Machine-learning estimates, not calculations

defect chalcopyrite zinc aluminum selenide (100) grown on tetragonal barium ditelluride (101); ML-r²SCAN+rVV10; W_sep: 0.4 J m-2
tetragonal HfSiS(001) grown on cubic HfRu(100); ML-r²SCAN+rVV10; W_sep: 2.53 J m-2
tetragonal dimolybdenum boride (101) grown on rhombohedral calcium cyanamide (01-12); ML-r²SCAN+rVV10 (remark: this method failed a lab check: work of separation); W_sep: 1.51 J m-2
L12 PaIr3(110) grown on cubic SrTl(110); ML-r²SCAN+rVV10; W_sep: 3.43 J m-2